Q: What does ML-r²SCAN give for SrO2C2 [I4/mcm]?
A: The strongest infrared line is 1662 cm-1.

Q: What does ML-r²SCAN give for SrLaF5 [C2/c]?
A: The strongest infrared line is 225 cm-1.

Q: What does ML-r²SCAN give for Sc$_{2}$ZrO$_{5}$ [Cmcm, orthorhombic]?
A: The strongest infrared line is 432 cm-1.

Q: What does ML-r2SCAN+U and HSE06 give for SrCoTeO5 [C2/c]?
A: The strongest infrared line is 516 cm-1.

Q: What does ML-r²SCAN give for Ti$_{3}$N$_{4}$ [I$\bar{4}$3d, cubic]?
A: The strongest infrared line is 307 cm-1.

Task: estimate the ML-r²SCAN result for SrH$_{2}$ [Pnma, orthorhombic].
Answer: strongest infrared line 549 cm-1

Q: What does ML-r²SCAN give for NaNb$_{6}$AgTe$_{8}$S$_{8}$ [P2$_{1}$, monoclinic]?
A: The strongest infrared line is 283 cm-1.

Task: estimate the ML-r2SCAN+U and HSE06 result for Ag$_{5}$MnO$_{4}$ [Pmn2$_{1}$, orthorhombic].
Answer: strongest infrared line 504 cm-1

Q: What does ML-r2SCAN+U and HSE06 give for Ba$_{4}$TiSn$_{3}$O$_{12}$ [P$\bar{1}$, triclinic]?
A: The strongest infrared line is 232 cm-1.

Task: estimate the ML-r2SCAN+rVV10 and r2SCAN result for CrS$_{3}$ [P$\bar{1}$, triclinic].
Answer: strongest infrared line 344 cm-1

Q: What does ML-r2SCAN+rVV10 and r2SCAN give for Sn$_{3}$Se$_{2}$O$_{2}$ [C2/m, monoclinic]?
A: The strongest infrared line is 399 cm-1.

Q: What does ML-r²SCAN give for Ag$_{4}$SnGeSe$_{6}$ [P2$_{1}$/m, monoclinic]?
A: The strongest infrared line is 253 cm-1.

Task: estimate the ML-r²SCAN result for Sr4La2Nb2Te2O17 [C2/c].
Answer: strongest infrared line 398 cm-1

Task: estimate the ML-r2SCAN and HSE06 result for CsSc$_{5}$S$_{8}$ [C2/m, monoclinic].
Answer: strongest infrared line 263 cm-1

Q: What does ML-r²SCAN give for Ca$_{2}$Zr$_{7}$O$_{16}$ [R$\bar{3}$, rhombohedral]?
A: The strongest infrared line is 348 cm-1.

Q: What does ML-r²SCAN give for Na3Gd4Hg6S6I3O5 [P-1]?
A: The strongest infrared line is 355 cm-1.